Estimated by a model fitted to DFT

crystal; system; method; binding energy of the neutral pair [eV]
β-Si3N4; Fe in place of one Si atom next to Sc replacing a Si atom; surrogate HSE06; 0.74